| compound | space group | method | interband part of Im ε(ω) at a photon energy of 3 eV |
|---|---|---|---|
| AlAg2GeS4 | I-42m, tetragonal | ML-r²SCAN | 3.01 |